Estimates for ideal, clean interfaces

{"formula": "PtCoO2(0001) (R-3m) grown on TiO2(100) (P42/mnm)", "xc": "ML-r2SCAN+rVV10", "remark": "this method failed a lab check: work of separation", "work of separation [J/m²]": 2.12}
{"formula": "F-43m SiC(100) on P63/mmc LaSeF(0001)", "xc": "ML-r2SCAN+rVV10", "work of separation [J/m²]": 2.11}
{"formula": "Y3Ge4(001) (Cmcm) grown on SrSn(111) (Cmcm)", "xc": "ML-r2SCAN+rVV10", "work of separation [J/m²]": 1.3}
{"formula": "TaN(10-10) (P-62m) grown on W2C(010) (Pbcn)", "xc": "ML-r2SCAN+rVV10", "work of separation [J/m²]": 5.08}